Estimated by a model fitted to DFT

As(0001) [R-3m] covered by Sr(0001) [P6_3/mmc] was studied in surrogate r2SCAN+rVV10, where its work of interfacial separation equals 1.04 J/m2.